Q: What does ML-r²SCAN give for AuRhSr₂C (#123)?
A: The predicted band gap is 0.0 eV.